Values estimated by a neural network for real and hypothetical materials:

| formula | symmetry | case | theory | remark | result |
|---|---|---|---|---|---|
| Ca6Fe2Hg | Immm | (103) surface | ML-r²SCAN | - | work function 2.8 eV |
| HfSiS(001)/magnesium pyrovanadate (001) | - | - | ML-r2SCAN+rVV10 | this method failed a lab check | W_sep 0.4 J/m^2 |
| (001) monoclinic Cu2ZnGeSe2S2 surface | C2, monoclinic | - | ML-r2SCAN+rVV10 | - | surface energy per unit area 0.6 J/m^2 |
| trigonal Ca2Hg2SeO3 | P3m1, trigonal | - | ML-HSE06+D3 | - | estimated band gap 1.9 eV |
| monoclinic Mn2HfO6 | C2/m, monoclinic | - | ML-r2SCAN+U+rVV10 and HSE06 | - | static relative permittivity 20 |
| Rb3Sr2Br7 | I4/mmm | - | ML-r2SCAN+rVV10 | - | hole effective mass m_p* 5 m_0 |
| silver(001)/lanthanum oxyorthosilicate (−101) interface | - | - | ML-r2SCAN+rVV10 | this method failed a lab check | W_sep 0.7 J/m^2 |
| GaAs0.5Sb0.5/Al0.75Ga0.25As0.6875Sb0.3125 (substrate: In0.6875Ga0.3125As(001)) | - | - | ML-HSE06+SOC | this method failed a lab check | valence band offset ΔE_v (positive if lower in the second layer) 0.4 eV |
| yttrium monotelluride/gallium nitride (10-10) interface | - | - | ML-r2SCAN with HSE06 band edges | this method failed a lab check | n-type SBH 0.7 eV |
| (100) monoclinic Ge2NiN2 surface | P21/m, monoclinic | - | an ML model of the study of adsorption in HSE06+D4 (starting from r2SCAN's structures) | - | HSE06-D4 E_ad of H -0.4 eV |
| monoclinic MgAlMo2F11 | P21/c, monoclinic | - | ML-HSE | - | estimated band gap 4.2 eV |
| monoclinic Sc2NiTiO6 | P21/c, monoclinic | neutral V_Ti, in the titanium-rich limit | ML-r2SCAN+U | - | formation energy E_f 13.6 eV |